Calculated results with some random noise added

Calculations on the complex formed by a W substitutional on Hf and a Ca substitutional on Hf in m-HfO2 with approximate HSE06 yield a complex binding energy (Fermi level in the middle of the gap, positive if bound) of 1.06 eV.
Calculations on the complex formed by a Sc substitutional on Ga and a B substitutional on Ga in GaN with approximate HSE06 yield a complex binding energy ((B_Ga–Sc_Ga)• from B_Ga• + Sc_Ga×, positive if bound) of 0.03 eV.